These calculated values have been blurred a little, so none is exact

α-quartz SiO2, extra, interstitial Na atom beside Mg at a Si site / approximate HSE06 (remark: the host may rearrange around Mg_Si–Na_i(+2); the host may rearrange around Mg_Si(+1); a lower state of Mg_Si(+1) may be missing) / defect-pair binding energy for Mg_Si(+1) + Na_i(+1) → Mg_Si–Na_i(+2): 0.3 eV
4H-SiC, V_Si defect in the first coordination shell of the C-on-Si substitution / approximate HSE06 (remark: C_Si–v_Si can rearrange into a lower defect; v_Si can rearrange into a lower defect) / complex binding energy, C_Si(0) + v_Si(-1) → C_Si–v_Si(-1): 0.42 eV
monoclinic HfO2 (space group P21/c), Zr occupying one Hf site and Zr at a site normally held by Hf side by side / approximate HSE06 / binding energy (positive if they attract) (Fermi level at the host's own trapped hole's level): 0.05 eV
wurtzite ZnO, 1NN complex of the S_O substitutional defect with Cu at a site normally held by Zn / approximate HSE06 (remark: Cu_Zn–S_O can rearrange into a lower defect) / binding energy (attraction positive) for Cu_Zn(+1) + S_O(0) → Cu_Zn–S_O(+1): 0.15 eV
θ-Al2O3, 1NN complex of F at a site normally held by O with F at a site normally held by O / approximate HSE06 / neutral binding energy: 2.04 eV
diamond cubic Si (space group Fd-3m), S on the Si sublattice with one B atom in place of a host Si atom as its nearest neighbour / approximate HSE06 / binding energy for all-neutral constituents: 1.51 eV